Surrogate-model predictions (not simulated directly)

With ML-r2SCAN with hybrid band edges, we obtain for Ti₀.₉P₀.₁O₂.₀₅ on top of 4H-SiC (remark: a learned potential made the glass; this method failed a lab check) an electron barrier of -0.16 eV.